Machine-learning estimates for known or invented materials (not calculations)

YBe3Cr4O12 (Im-3) was studied in ML-r2SCAN+U, where its average volume per atom equals 8.9 Å³/atom. CaLa3Co2O8 (Cm) was studied in ML-r2SCAN+U shifted to the HSE06 gap, where its theoretical maximum power conversion efficiency of a 0.5 μm thick solar cell from direct absorption equals 26 %. LaOAu2Sn2 (P-3m1) was studied in ML-r²SCAN, where its C33 equals 91 GPa. Within ML-r2SCAN+rVV10, Y4Cs3 (R-3m) is found to have a hyperbolic bandwidth of 0.00 eV.